| formula | method | remark | work of separation (WoS) [J m-2] |
|---|---|---|---|
| CuZn(110)/YTaO$_4$(010) | ML-r2SCAN+rVV10 | this method failed a lab check | 0.53 |